At the ML-r2SCAN with HSE06 band edges level, a H interstitial in Na4Au2BiAs (Amm2, No. 38) (in the growth that favours it most) (remark: further charges may be stable) shows a defect formation energy with E_F halfway between the VBM and CBM of 1.28 eV.

At the ML model of a dielectric-dependent hybrid + SOC level, a PbZrxTi1−xO3 (x = 0.75)/Sr0.5Pb0.5Hf0.75Ti0.25O3 heterostructure grown on SrTiO3(001) (remark: this method failed a lab check) shows a valence band offset of PbZr0.75Ti0.25O3 with respect to Sr0.5Pb0.5Hf0.75Ti0.25O3 of 0.03 eV.